Machine-learning estimates, not calculations

When Nᵢ–Cuᵢ in monoclinic HfO₂ in P2₁/c, No. 14 is calculated with ML-predicted DFT-HSE06, the binding energy (positive if they attract) (Fermi level at mid-gap) is 0.86 eV.

When P_C–As_C in 4H-CSi is calculated with ML-predicted DFT-HSE06, the binding energy (positive if they attract) (Fermi level at mid-gap) is -0.5 eV.